A fitted model's guesses for possibly hypothetical materials (not first-principles results).

Calculations on Ce₂Ni₂Rh (Immm) with ML-r²SCAN yield a bulk elastic modulus of 102 GPa.
Calculations on a (21̄1̄9)-oriented surface of Si₂Ir₉C₄ (R3̄) with ML-r²SCAN yield an E_vac − E_F of 5.2 eV.
Calculations on interstitial Sn in Ca2SnS4 (Pnma) with ML-r2SCAN+rVV10 with HSE06 band edges (remark: further charges may be stable) yield an acceptor level (0/−) above E_v of 2.8 eV.
With ML-HSE, we obtain for the (100) surface of CdZn3Te4 (I213) (from the bulk band edges) a valence band maximum below the vacuum level of 5.6 eV.